Estimates, from a fitted model

Columns: ML-estimated atomic volume [Å³ per atom]; ML-estimated formation enthalpy [eV/atom]
F5 O4 Rb1 U2 is 17.0 -3.36
F8 K3 Pa1 is 16.3 -3.62
Co1 S6 Th1 Yb2 is 21 -1.83
Rb2LiLuPaF11 is 15.2 -3.80
UH6F2O5 is 10.7 -1.81
Hf4 Li3 Pb3 Po1 is 21 -0.41
Ag1 Tb3 Th1 Tl1 is 28 -0.33
USb3 is 26 -0.48
PuAs1.98V0.02H4CO7 is 12.0 -1.55
ThH6C2OF5 is 10.3 -1.78
Br2 O11 Pu2 Te4 is 17.6 -1.86
Ge2La9Np3O27Pb2 is 15.3 -3.25
B3 Ni1 Sn2 U2 is 15.6 -0.47
Pbam ThIrO4 is 12.6 -2.49
O6 Th1 Zr2 is 12.9 -3.92
rhombohedral UH3CaC2O3 (No. 148) is 11.7 -1.58
Np3 O10 U1 is 14.3 -3.31
Fe1 Ge4 U1 is 17.4 -0.30
Al2 Ir1 U2 is 19.9 -0.54
UH10Cl2O7 is 11.5 -1.36
Fm-3m Th0.52Sc0.48 is 29 -0.08
H6 O8 Pu1 Rb3 is 13.5 -1.67
NpH8C4N2O3 is 10.2 -0.71
Th3Al6V6TeO33 is 12.8 -2.93